Properties predicted by machine learning (not first-principles results)

When a FeCo(110) (Pm-3m) contact on AgGaTe2(110) (I-42d) is calculated with ML-r2SCAN+rVV10 with HSE06 band edges (remark: this method failed a lab check), the Ec − EF at the interface is 0.18 eV.
When a TiN(100) (Fm-3m) contact on SbI3(0001) (R-3) is calculated with ML-r2SCAN+rVV10 with HSE06 band edges (remark: this method failed a lab check), the Ec − EF at the interface is -0.09 eV.
We ran ML-r2SCAN+rVV10 with HSE06 band edges on a VN(100) (Fm-3m) contact on Ga7Te10(01-12) (R32) (remark: this method failed a lab check) and found that its Ec − EF at the interface is 0.82 eV.
We ran ML-r2SCAN+rVV10 with HSE06 band edges on a Ta2C(0001) (P-3m1) contact on SrO(100) (Fm-3m) (remark: this method failed a lab check) and found that its Ec − EF at the interface is 0.67 eV.
We ran ML-r2SCAN+rVV10 with HSE06 band edges on a Fe3O4(100) (Fd-3m) contact on Zn2SnO4(001) (Imma) [spinel (100)] (remark: this method failed a lab check) and found that its Ec − EF at the interface is 0.08 eV.
We ran ML-r2SCAN+rVV10 with HSE06 band edges on Fm-3m TiN(100) on Cmce Pb5As4(100) (remark: this method failed a lab check) and found that its Ec − EF at the interface is -0.01 eV.
When a Sb2Te(0001) (P-3m1) contact on Li2CeN2(0001) (P-3m1) is calculated with ML-r2SCAN+rVV10 with HSE06 band edges (remark: this method failed a lab check), the Ec − EF at the interface is 2.05 eV.
When Cmcm NbB(001) on R-3m RbLaO2(10-14) is calculated with ML-r2SCAN+rVV10 with HSE06 band edges (remark: this method failed a lab check), the Ec − EF at the interface is 0.93 eV.
When a HfB2(10-11) (P6/mmm) contact on BiVO4(010) (C2/c) is calculated with ML-r2SCAN+rVV10 with HSE06 band edges (remark: this method failed a lab check), the Ec − EF at the interface is 0.37 eV.
When a CuAu(101) (P4/mmm) contact on NaN3(01-12) (R-3m) is calculated with ML-r2SCAN+rVV10 with HSE06 band edges (remark: this method failed a lab check), the Ec − EF at the interface is 2.95 eV.
When a PtSi(011) (Pnma) contact on BaGeO3(001) (P2_12_12_1) is calculated with ML-r2SCAN+rVV10 with HSE06 band edges (remark: this method failed a lab check), the Ec − EF at the interface is 0.71 eV.
When P6/mmm La10Si8O3(10-10) on R-3 ZnGeO3(0001) is calculated with ML-r2SCAN+rVV10 with HSE06 band edges (remark: this method failed a lab check), the Ec − EF at the interface is 0.14 eV.
We ran ML-r2SCAN+rVV10 with HSE06 band edges on P-3m1 PtSe2(0001) on I4/mmm Ba2ZnN2(110), fit 2 (remark: this method failed a lab check) and found that its Ec − EF at the interface is 0.67 eV.
When a Cu(100) (Fm-3m) contact on BiS2(10-1) (C2/m) is calculated with ML-r2SCAN+rVV10 with HSE06 band edges (remark: this method failed a lab check), the Ec − EF at the interface is 0.50 eV.
When a Ta2Ni(211) (I4/mcm) contact on Bi2TeO6(010) (Cmce) is calculated with ML-r2SCAN+rVV10 with HSE06 band edges (remark: this method failed a lab check), the Ec − EF at the interface is 0.20 eV.
When Pm-3m SmRh(110) on P63/mmc MoTe2(0001) is calculated with ML-r2SCAN+rVV10 with HSE06 band edges (remark: this method failed a lab check; 4f levels left out), the Ec − EF at the interface is 0.31 eV.